Surrogate-model predictions

At the surrogate HSE06 level, a complex of Ag replacing a C atom and an As_Si substitution in 4H-SiC (remark: shallow levels aren't counted) shows a position of the 0/-1 level above the VBM of 1.7 eV. According to ML-HSE06, a complex of As on the O sublattice and W substituting for Hf at nearest-neighbour separation in monoclinic HfO2 (P21/c) (remark: shallow levels aren't counted) has a position of the +7/+5 level above the VBM of 1.31 eV. At the ML-predicted HSE06 level, the first-neighbour pair formed by the S_O substitutional defect and the Cl_O substitutional defect in alpha-Al2O3 (R-3c) shows a fixed-charge binding energy (q = +3) of -0.04 eV.